# Learned estimates of DFT results for materials that may not exist (not calculations)

Task: estimate the ML-r²SCAN+rVV10 with HSE06 band edges result for Pnma BaH2(100) on P63mc AlN(0001)A.
Answer: valence band offset Ev(film) − Ev(substrate) 0.81 eV

Q: What does ML-HSE06 give for O vacancy in CaBiFeTiO6 (R3) (remark: further charges may be stable)?
A: The (1+/0) CTL above the VBM is 2.95 eV.

Q: What does ML-HSE06 give for Sn9O17 (P-1)?
A: The electronic dielectric constant is 4.27.

Q: What does ML-r2SCAN give for ScB7O12 (P-62m)?
A: The ε∞ (r2SCAN) is 2.51.

Q: What does ML-r²SCAN with HSE06 band edges give for the CdZnTe2 (001)–ZrRh3 interface (remark: this method failed a lab check)?
A: The φBn is 0.76 eV.

Task: estimate the ML-r2SCAN result for a neutral Bi vacancy (V_{Bi}) in Y2MnBBi (P2/c) (Bi-rich).
Answer: E_form 3.38 eV

Q: What does ML-r2SCAN give for amorphous SiMgBAlON (24.5 at.% Si, 7.2 at.% Mg, 4.8 at.% B, 3.6 at.% Al, 41.9 at.% O and 18 at.% N) (remark: a learned potential made the glass)?
A: The ε(0) is 6.55.

Q: What does ML-r2SCAN give for the GaN (000-1)–YSn3 interface?
A: The interfacial energy σ is 0.64 J/m2.

Q: What does ML-r2SCAN give for Y6Al5Fe2Pd13Se (I4mm)?
A: The shear modulus is 40.9 GPa.

Task: estimate the ML model of the study of a defect (r²SCAN, against HSE06's band edges) result for Cu at an interstitial site (Cu_{i}) in ScNbO3 (P1) (remark: further charges may be stable).
Answer: E_f(defect) at EF = (EV + EC)/2 for the most favorable chemical potentials 3.19 eV

Task: estimate the ML-r2SCAN result for a neutral Te vacancy (V_{Te}) in CsHgAlTe3 (P21/c) (Te-rich).
Answer: E_form 1.38 eV

Q: What does ML-HSE06 + spin-orbit coupling give for Al0.0625Ga0.9375As0.125Sb0.875/InGaAs (In fraction 0.625), pseudomorphic on InP(001) (remark: this method failed a lab check)?
A: The conduction band offset Ec(second layer) − Ec(first layer) is -0.88 eV.

Task: estimate the ML-r²SCAN+U result for MgMnF4 (C2/c).
Answer: effective hole mass 14.7 m0

Task: estimate the ML-r²SCAN with HSE06's shift result for amorphous bismuth silicon titanium barium oxide (Si/(Bi+Si+Ti+Ba) = 0.32, Ti/(Bi+Si+Ti+Ba) = 0.14, Ba/(Bi+Si+Ti+Ba) = 0.06) (remark: a learned potential made the glass; this method failed a lab check).
Answer: estimated Tauc optical gap 3.86 eV

Q: What does ML-r²SCAN+rVV10 give for the (10-11) surface of Hg3Cd4Te6Br2 (P3m1)?
A: The surface energy γ is 0.30 J/m2.

Q: What does ML-LDA give for the (0001) surface of La3Al7Cu4Rh5 (P-6m2)?
A: The work function φ is 3.54 eV.

Q: What does ML-r²SCAN+rVV10 give for the NaF (100)/AlN (0001)A interface, lattice match 2 (remark: this method failed a lab check)?
A: The work of separation (WoS) is 1.32 J/m2.

Q: What does ML-HSE06 + spin-orbit coupling give for AlAsP (P fraction 0.4375)/AlPSb (Sb fraction 0.125), pseudomorphic on Al0.4375Ga0.5625As(001) (remark: this method failed a lab check)?
A: The conduction band offset Ec(second layer) − Ec(first layer) is -0.16 eV.

Task: estimate the ML-r²SCAN with HSE06 band edges result for Nd on Ba's site in BaGeSi3O9 (P-6c2) (in the growth that favours it most) (remark: further charges may be stable).
Answer: formation energy (EF = Eg/2) 0.85 eV

Q: What does ML-r²SCAN+rVV10 give for 2L-La2PTe2 (remark: this method failed a lab check)?
A: The reversible work of separation per unit interface area is 0.296 J/m2.

Q: What does ML-r²SCAN+rVV10 with HSE06 band edges give for a ScAl3C3 (10-10)/BaAl2O4 (0001) junction?
A: The valence band offset Ev(film) − Ev(substrate) is 4.15 eV.

Q: What does ML-r2SCAN give for TiNiAg (I4mm)?
A: The estimated energy gap is 0.00 eV.

Q: What does ML-r²SCAN+rVV10 give for AlPSe2S2 (P1) (remark: without LO-TO splitting)?
A: The highest phonon wavenumber at q = 0 (without LO–TO splitting) is 548 cm⁻¹.

Task: estimate the ML-r2SCAN result for the (01-1) surface plane of RhGe15Te8Se8 (P1).
Answer: surface energy γ 0.23 J/m2